Molybdenum dissolved at low concentration in Cu in P6_3/mmc was studied in ML-r2SCAN meta-GGA, where its heat of solution from its element equals 1.99 eV.

Within ML-r²SCAN+D3, a-Ge-Te-S-Sb (27 at.% Te, 26 at.% S and 6 at.% Sb, balance Ge) (remark: a learned potential made the glass) is found to have a formation energy of -0.06 eV/atom.

Tl(0001) on top of C49-structured TiSi2(001) was studied in ML-r²SCAN+rVV10 (remark: this method failed a lab check), where its work of separation equals 1.20 J/m².

Ta(110) on top of S-ended Ti2SC(0001) was studied in ML-r²SCAN+rVV10 (remark: this method failed a lab check), where its work of separation equals 3.58 J/m².

V2ReH in I-4m2 was studied in ML-r2SCAN meta-GGA, where its plasma frequency equals 5.19 eV.

Within ML-r2SCAN meta-GGA, the Ti2VSb(110) surface in Fm-3m is found to have a surface energy of 1.33 J/m2.

Within an ML model of the study of adsorption in HSE06 (starting from r²SCAN's structures), the (311) surface of Nb3Ni in Cmmm is found to have an adsorption energy of H by HSE06 of -1.12 eV.

Within ML-r²SCAN+rVV10 with HSE06 band edges, cubic CdS(110) covered by Al4C3(0001) is found to have a valence offset (film less substrate) of 1.17 eV.